# Neural-network predictions for real and hypothetical materials

Formula; Method; Remark; Predicted Tauc bandgap Eg [eV]
amorphous Ta45Ti38Al17 oxide; ML-r2SCAN with HSE06's shift; "a learned potential made the glass; this method failed a lab check"; 4.31
amorphous silicon hafnium aluminum oxynitride (Hf/(Si+Hf+Al) = 0.26, Al/(Si+Hf+Al) = 0.1, N/(N+O) = 0.5); ML-r2SCAN with HSE06's shift; "a learned potential made the glass; this method failed a lab check"; 4.13
amorphous Te0.84Nb0.09Y0.07; ML-r2SCAN with HSE06's shift; "a learned potential made the glass; this method failed a lab check"; 0.72
amorphous Te0.6Ge0.24Si0.11Sn0.05; ML-r2SCAN with HSE06's shift; "a learned potential made the glass; this method failed a lab check"; 0.54
amorphous lanthanum aluminum strontium oxynitride (Al/(La+Al+Sr) = 0.29, Sr/(La+Al+Sr) = 0.09, N/(N+O) = 0.16); ML-r2SCAN with HSE06's shift; "a learned potential made the glass; this method failed a lab check"; 3.61
amorphous Y45S44Se11; ML-r2SCAN with HSE06's shift; "a learned potential made the glass; this method failed a lab check"; 3.00
amorphous (ZrO2)0.675(Ta2O5)0.325; ML-r2SCAN with HSE06's shift; "a learned potential made the glass; this method failed a lab check"; 4.79
amorphous Nb0.87Ta0.07Ti0.06O2.47; ML-r2SCAN with HSE06's shift; "a learned potential made the glass; this method failed a lab check"; 4.14
amorphous Ge0.37Hf0.36Zr0.16Ti0.11O2; ML-r2SCAN with HSE06's shift; "a learned potential made the glass; this method failed a lab check"; 4.59
amorphous Ta0.53Se0.32As0.15; ML-r2SCAN with HSE06's shift; "a learned potential made the glass; this method failed a lab check"; 2.34
amorphous Te0.56Ta0.44O2.22; ML-r2SCAN with HSE06's shift; "a learned potential made the glass; this method failed a lab check"; 3.85
amorphous Ta0.46Nb0.29Hf0.18Ge0.07O2.38; ML-r2SCAN with HSE06's shift; "a learned potential made the glass; this method failed a lab check"; 4.44
amorphous As37Ge7Se46S10; ML-r2SCAN with HSE06's shift; "a learned potential made the glass; this method failed a lab check"; 1.62
amorphous Al0.73Si0.15Nb0.12O1.69; ML-r2SCAN with HSE06's shift; "a learned potential made the glass; this method failed a lab check"; 4.55
amorphous Mg61Zr39 oxide; ML-r2SCAN with HSE06's shift; "a learned potential made the glass; this method failed a lab check"; 5.29
amorphous Sn0.71Si0.24Ga0.05O1.98; ML-r2SCAN with HSE06's shift; "a learned potential made the glass; this method failed a lab check"; 2.78
amorphous Si0.95Sn0.05Ox; ML-r2SCAN with HSE06's shift; "a learned potential made the glass; this method failed a lab check"; 5.94
amorphous Ti0.47Hf0.43Al0.1O1.95; ML-r2SCAN with HSE06's shift; "a learned potential made the glass; this method failed a lab check"; 4.20
amorphous Nb36Ti23Te41; ML-r2SCAN with HSE06's shift; "a learned potential made the glass; this method failed a lab check"; 1.99
amorphous Ga0.7Hf0.25Si0.05O1.65; ML-r2SCAN with HSE06's shift; "a learned potential made the glass; this method failed a lab check"; 4.22
amorphous In35Sb34Sc23Hf8 oxide; ML-r2SCAN with HSE06's shift; "a learned potential made the glass; this method failed a lab check"; 3.34
amorphous Al0.4Ca0.32P0.28O1.62; ML-r2SCAN with HSE06's shift; "a learned potential made the glass; this method failed a lab check"; 6.49
amorphous La52Zr32Nb16 oxide; ML-r2SCAN with HSE06's shift; "a learned potential made the glass; this method failed a lab check"; 4.74
amorphous silicon boron oxynitride (B/(Si+B) = 0.08, N/(N+O) = 0.37); ML-r2SCAN with HSE06's shift; "a learned potential made the glass; this method failed a lab check"; 5.31
amorphous gallium zirconium oxynitride (Zr/(Ga+Zr) = 0.2, N/(N+O) = 0.29); ML-r2SCAN with HSE06's shift; "a learned potential made the glass; this method failed a lab check"; 3.32
amorphous Ge77Zr23 oxide; ML-r2SCAN with HSE06's shift; "a learned potential made the glass; this method failed a lab check"; 5.04
amorphous Zr33Ge29In23Zn15 oxide; ML-r2SCAN with HSE06's shift; "a learned potential made the glass; this method failed a lab check"; 4.04
amorphous tungsten magnesium lanthanum oxynitride (Mg/(W+Mg+La) = 0.29, La/(W+Mg+La) = 0.07, N/(N+O) = 0.22); ML-r2SCAN with HSE06's shift; "a learned potential made the glass; this method failed a lab check"; 3.63
amorphous Si63Ga37 oxynitride with 55% N; ML-r2SCAN with HSE06's shift; "a learned potential made the glass; this method failed a lab check"; 4.10
amorphous Nb0.75Al0.12Zr0.08Hf0.05O2.31; ML-r2SCAN with HSE06's shift; "a learned potential made the glass; this method failed a lab check"; 4.23
amorphous hafnium silicon germanium oxynitride (Si/(Hf+Si+Ge) = 0.42, Ge/(Hf+Si+Ge) = 0.02, N/(N+O) = 0.42); ML-r2SCAN with HSE06's shift; "a learned potential made the glass; this method failed a lab check"; 3.88
amorphous Hf63Y37 oxynitride with 20% N; ML-r2SCAN with HSE06's shift; "a learned potential made the glass; this method failed a lab check"; 3.90